Machine-learning estimates for materials that may not exist:

Compound & Space group & Functional & Remark & Predicted band gap Eg [eV] \\
\hline
BaZrTiO5 & P-1 & ML-r2SCAN+U & - & 3.68 \\
Ba2Cu5Al5 & Amm2 & ML-r2SCAN meta-GGA & - & 0.00 \\
Rb4MnV2CdS8 & C2/c & ML-optB86b-vdW & - & 0.35 \\
LaAu4Zn5 & P4/mmm & ML-r2SCAN meta-GGA & - & 0.00 \\
Ba8RhPd3 & P42/mmc & ML-r2SCAN meta-GGA & - & 0.00 \\
K3CaNp2O9 & P-43n & ML-r2SCAN+U & - & 1.26 \\
CaTaSbO6 & P-3 & ML-r2SCANh & - & 4.93 \\
Ca2VWO6 & P21/c & ML-r2SCAN+U & - & 0.80 \\
Ti7C2 & R3m & ML-r2SCAN meta-GGA & - & 0.00 \\
Rb3Na6AlFe2H12F6 & P-1 & ML-r2SCAN meta-GGA & - & 1.69 \\
Sr4HfTiO8 & P21/m & ML-r2SCAN meta-GGA & - & 3.37 \\
In2GaNi6Ir & I4/mmm & ML-r2SCAN meta-GGA & - & 0.00 \\
Ca5Cu3 & P4/mmm & ML-r2SCAN meta-GGA & - & 0.00 \\
(NO)(SO2)(BF4) & P-1 & ML-r2SCAN+rVV10 & - & 2.44 \\
Mg21Ta2Ru & I4cm & ML-r2SCAN meta-GGA & - & 0.00 \\
Ag2Pt3Zn3 & F4132 & ML-r2SCAN meta-GGA & - & 0.00 \\
ScTa2VO9F2 & C2 & ML-r2SCAN meta-GGA & - & 2.19 \\
Sb2Mo3O12 & C2/c & ML-r2SCAN meta-GGA & - & 2.90 \\
Cs2BaP4O12 & Pmm2 & ML-r2SCAN meta-GGA & - & 6.05 \\
Dy2FeCo3 & R-3m & ML-r2SCAN meta-GGA & 4f levels left out & 0.00 \\
AlMnSnO4 & Imma & ML-r2SCAN+U & - & 0.72 \\
Hg3SiSe2F6 & P-3m1 & ML-r2SCAN+rVV10 & - & 3.35 \\
BaCu2BF12 & Cm & ML-r2SCAN+U & - & 0.57 \\
Ca2La5C2 & Cmce & ML-r2SCAN meta-GGA & - & 0.00 \\
Ba4AgGe & C2/c & ML-r2SCAN meta-GGA & - & 0.00 \\
Ga5Al4 & Cmce & ML-r2SCAN meta-GGA & - & 0.00 \\
Rh5ZnB2 & C2/m & ML-r2SCAN meta-GGA & - & 0.00 \\
Sn2C & P3 & ML-r2SCAN meta-GGA & - & 0.00 \\
Rh2SiSe5 & P-1 & ML-r2SCAN+rVV10 & - & 0.39 \\
PbSn3Nb4O12F4 & P-1 & ML-r2SCAN+rVV10 & - & 2.31 \\
CoNi3Mo2Rh6Au12 & C2 & ML-r2SCAN meta-GGA & - & 0.00 \\
Tl2YBiS4 & P-6m2 & ML-r2SCAN+rVV10 & - & 1.01 \\